Rough figures, taken from calculations and perturbed at random

We ran approximate HSE06 on N incorporated on the O sublattice in rhombohedral LaAlO3 and found that its (+4/+3) transition level above the valence band is 0.32 eV.
We ran approximate HSE06 on As incorporated on the Si sublattice next to a N interstitial defect in 4H-SiC and found that its (+1/0) donor level above the valence band is 1.97 eV.